Machine-learning estimates, not calculations

Compound; Method; Remark; Result
Pm-3m NdCd(111) on P-6m2 LiPd(10-11); estimated r²SCAN+rVV10; -; work per unit area to separate the interface into two free surfaces 2.2 J/m2
R-3m Ba3Nb2O8(0001) on P63/m Ba4Ta2O9(0001); estimated r²SCAN+rVV10; -; work per unit area to separate the interface into two free surfaces 1.2 J/m2
P42/mnm TaO2(100) on Pm-3m LuPd(110); estimated r²SCAN+rVV10; -; work per unit area to separate the interface into two free surfaces 1.8 J/m2
vanadium(110)/rutile-type germanium dioxide (110) stack; estimated r²SCAN+rVV10; this method failed a lab check: a work of adhesion's change between two substrates; reversible work per unit area to separate the interface into two free surfaces 3.1 J/m2